formula	space group	theory	strongest infrared line [cm-1]
Cl6RbScZn	C2/c	ML-r2SCAN+rVV10 and r2SCAN	279
CaLa2O8Si2	P-1	ML-r2SCAN	898
HNbO3Sr	Pnma	ML-r2SCAN	1013
Ag12Hf2Se12Zr	I-42m	ML-r2SCAN+rVV10 and r2SCAN	249
NiO5S2	C2/c	ML-r2SCAN+rVV10 and HSE06	954
O5SrTi2	Cmcm	ML-r2SCAN	270
S4ScTl5	C2/m	ML-r2SCAN+rVV10 and r2SCAN	166
Ca5Ga2Ag3F22	P1	ML-r2SCAN and HSE06	424